ML-DFT-HSE06 gives zinc pyroarsenate [#12] a sub-bandgap reflectance of 0.085.
ML-r2SCAN and r2SCAN+rVV10 gives Zn3Te2Se [Cc] a sub-bandgap reflectance of 0.215.
ML-DFT-HSE06 gives Rb2WBr6 [C2/m] a sub-bandgap reflectance of 0.096.
ML-DFT-HSE06 predicts that RbLaS₂ [#166] has a sub-bandgap reflectance of 0.119.